Estimated by a model fitted to DFT

Calculations on the Cd_Ga-Re_Ga pair in hexagonal GaN with ML-predicted HSE06 yield a complex binding energy, Cd_Ga(-1) + Re_Ga(+3) → Cd_Ga–Re_Ga(+2) of 1.45 eV.